compound  symmetry  system  theory  remark  result
Pt6Ni7  R-3m  (10-17) slab  ML-r2SCAN meta-GGA  -  workfunction 4.98 eV
Al2TeS2  Cc  -  ML-HSEsol  -  estimated VBM–CBM gap 3.12 eV
cubic GaP(110) contacted by CrSi2-type TaGe2(10-11)  -  -  ML-r²SCAN+rVV10 with HSE06 band edges  this method failed a lab check  electron barrier height 1.22 eV
1L-arsenene/W(111) interface  -  -  ML-r²SCAN+rVV10  -  ideal work of separation (unrelaxed) 4.85 J/m²
V5S4  I4/m  migration of the sulfur vacancy, path: the easiest  ML-r²SCAN on a learned potential's paths  -  migration barrier 2.05 eV
V3HfO9  Cmc21  -  ML-HSE06 hybrid DFT  -  high-frequency dielectric constant 3.76
Bi2GdO4I  P4/mmm  antisite bismuth on the gadolinium sublattice  ML-r²SCAN with HSE06 band edges  further charges may be stable  (+1/0) level relative to the valence band maximum 0.19 eV
Co21Mn2C6  Fm-3m  -  ML-r2SCAN meta-GGA  -  average linear thermal expansion coefficient at 300 K 11.0 10⁻⁶/K
IrFrCl6  R-3m  -  ML-r²SCAN+rVV10  -  heat of formation -1.05 eV/atom
1L-PbI2/Cu3Au(111) interface  -  -  ML-r²SCAN+rVV10 with HSE06 band edges  this method failed a lab check  electron barrier height 0.00 eV
AlCs3H6  P21/c  -  ML-r2SCAN meta-GGA  -  B_0 16.5 GPa
Pu3Nb4Si4Te13  P213  -  ML-r²SCAN+rVV10  -  CBM effective mass 8.1 m₀